{"compound": "Co2YDyO6", "space_group": "P21", "method": "ML-r2SCAN+U+rVV10", "remark": "4f moments left out", "magnetisation [T]": 0.004}